Estimates for ideal, clean interfaces

an I4/mcm W5Si3(101)/Fm-3m Co(111) stack was studied in surrogate r2SCAN+rVV10, where its interface separation energy equals 4.5 J/m².

a P-6m2 WC(10-10)/C2/m CoGe(100) stack was studied in surrogate r2SCAN+rVV10, where its interface separation energy equals 3.6 J/m².

Within surrogate r2SCAN+rVV10, Pm-3m ZrRh3(110) on P4/mbm Ta3B2(110) is found to have an interface separation energy of 5.3 J/m².

Within surrogate r2SCAN+rVV10, Pmn21 AgCd2GaS4(100) on P3121 BiPO4(10-10) is found to have an interface separation energy of 0.9 J/m².

Within surrogate r2SCAN+rVV10, a F-43m BeSe(100)/C2221 Y3TaO7(010) stack is found to have an interface separation energy of 1.5 J/m².

Within surrogate r2SCAN+rVV10, P213 PtAl(110) on Pna21 BeSiN2(010) (remark: this method failed a lab check: work of separation) is found to have an interface separation energy of 2.2 J/m².

a Pmmn TaNi3(010)/Fd-3m YPt2(111) stack was studied in surrogate r2SCAN+rVV10, where its interface separation energy equals 4.2 J/m².

Within surrogate r2SCAN+rVV10, P-3m1 PtTe2(0001) on Im-3m V(100) is found to have an interface separation energy of 2.2 J/m².